Q: What does ML-r2SCAN+rVV10 give for (NH4)2PbBr6 (P2_1/c, No. 14)?
A: The predicted gap slope with log volume is 1.5 eV.

Q: What does ML-r2SCAN+rVV10 give for BaErAgSe3 (P2_1/m, No. 11) (remark: 4f levels left out)?
A: The predicted gap slope with log volume is 1.8 eV.

Task: estimate the ML-r2SCAN result for Ca2HfO4 (Pbam, No. 55).
Answer: predicted gap slope with log volume -1.0 eV

Q: What does ML-r2SCAN give for Ni3Al2ZrO8 (P-3m1, No. 164)?
A: The predicted gap slope with log volume is 0.1 eV.

Task: estimate the ML-r2SCAN+rVV10 result for CaTeS4 (P2/m, No. 10).
Answer: predicted gap slope with log volume 1.8 eV

Q: What does ML-r2SCAN+U give for LaY3Ti4O12 (Pm, No. 6)?
A: The predicted gap slope with log volume is 2.7 eV.

Task: estimate the ML-r2SCAN result for Ba6Ga2WO12 (C2/m, No. 12).
Answer: predicted gap slope with log volume 0.2 eV

Task: estimate the ML-r2SCAN+U result for Zn2VF6 (P2_1/c, No. 14).
Answer: predicted gap slope with log volume -0.6 eV

Task: estimate the ML-r2SCAN+U result for Ti(SeO3)2 (P21/c).
Answer: predicted gap slope with log volume 1.0 eV

Task: estimate the ML-r2SCAN result for CsTlHfF6 (P312, No. 149).
Answer: predicted gap slope with log volume 0.7 eV

Q: What does ML-r2SCAN+rVV10 give for Ra2LaAsO6 (Fm-3m, No. 225)?
A: The predicted gap slope with log volume is -10.0 eV.

Task: estimate the ML-r2SCAN result for LiCr4In9Ge2S16 (P1).
Answer: predicted gap slope with log volume 1.5 eV